ML estimates for materials that may not exist (not simulated directly):

We ran ML-r²SCAN+rVV10 on hexagonal Ta4Ti2B3Te6 in #194 and found that its energy of cohesion is 5.82 eV atom⁻¹. When trigonal Zr-Mn-Cr-Co compound ZrMn3CrCo6 in #164 is calculated with ML-r2SCAN meta-GGA, the energy of cohesion is 4.39 eV atom⁻¹. We ran ML-r2SCAN meta-GGA on tetragonal Ca14Pa7VNi4Ru14 in #139 and found that its energy of cohesion is 4.85 eV atom⁻¹. When tetragonal Cu-Zn compound CuZn8 in #139 is calculated with ML-r2SCAN meta-GGA, the energy of cohesion is 1.74 eV atom⁻¹. We ran ML-r²SCAN+rVV10 on Y6IrBi2 in P-62m and found that its energy of cohesion is 5.11 eV atom⁻¹. We ran ML-r2SCAN meta-GGA on orthorhombic VGeSi in #63 and found that its energy of cohesion is 4.59 eV atom⁻¹. When orthorhombic calcium copper zirconium sulfide Ca2CuZrS5 in #36 is calculated with ML-r2SCAN meta-GGA, the energy of cohesion is 4.85 eV atom⁻¹. When tetragonal Cr2Cu2As3O in #129 is calculated with ML-r²SCAN+rVV10, the energy of cohesion is 3.90 eV atom⁻¹. When Ca2MgAs in R-3m is calculated with ML-r2SCAN meta-GGA, the energy of cohesion is 2.90 eV atom⁻¹. We ran ML-r2SCAN meta-GGA on tetragonal copper potassium palladium hydride CuKPdH2 in #107 and found that its energy of cohesion is 2.80 eV atom⁻¹. When hexagonal iron manganese sulfide FeMn4S8 in #194 is calculated with ML-r2SCAN meta-GGA, the energy of cohesion is 3.92 eV atom⁻¹. We ran ML-r2SCAN meta-GGA on hexagonal YAlTeO6 in #188 and found that its energy of cohesion is 5.57 eV atom⁻¹. We ran ML-r2SCAN meta-GGA on Ti2Zn3 in I4/mmm and found that its energy of cohesion is 2.99 eV atom⁻¹. When orthorhombic Ga2GeTe in #26 is calculated with ML-r²SCAN+rVV10, the energy of cohesion is 3.36 eV atom⁻¹. We ran ML-r2SCAN meta-GGA on PbSr3Pd2O6 in Pmm2 and found that its energy of cohesion is 4.72 eV atom⁻¹. We ran ML-r2SCAN meta-GGA on tetragonal Ba-Y-Mg-In compound Ba2YMg2In2 in #81 and found that its energy of cohesion is 2.69 eV atom⁻¹. We ran ML-r²SCAN+rVV10 on orthorhombic cesium yttrium zinc oxide CsYZnO3 in #63 and found that its energy of cohesion is 5.06 eV atom⁻¹. When cubic Nb-W-Cr-Mn compound NbWCrMn in #216 is calculated with ML-r2SCAN meta-GGA, the energy of cohesion is 5.15 eV atom⁻¹. We ran ML-r²SCAN+rVV10 on SrErNbC5 in Fmmm and found that its energy of cohesion is 6.88 eV atom⁻¹. When orthorhombic Rh-Ni-Cu compound Rh4NiCu3 in #51 is calculated with ML-r2SCAN meta-GGA, the energy of cohesion is 4.72 eV atom⁻¹. When trigonal potassium silver titanium fluoride KAgTiF6 in #149 is calculated with ML-r2SCAN meta-GGA, the energy of cohesion is 4.55 eV atom⁻¹. When hexagonal yttrium strontium nitride YSr3N3 in #186 is calculated with ML-r2SCAN meta-GGA, the energy of cohesion is 4.39 eV atom⁻¹. When orthorhombic sodium sulfide Na3S11 in #60 is calculated with ML-r2SCAN meta-GGA, the energy of cohesion is 2.98 eV atom⁻¹. When monoclinic Sc6ZnPdCSe3 in #12 is calculated with ML-r2SCAN meta-GGA, the energy of cohesion is 4.99 eV atom⁻¹.